Estimates, from a fitted model

Each compound, then its ML-estimated enthalpy of formation [eV/at.]
ZrI4 | -1.0
Fe₅Co₂ | -0.06
NiB2 | -0.15
SbBrO | -1.1
cubic Gd₀.₀₂La₀.₉₈H₂.₉ [Fm3̄m, #225] | -0.61
ZrBr2 | -1.5
Br3CdK | -1.5
SbF₅ | -2.3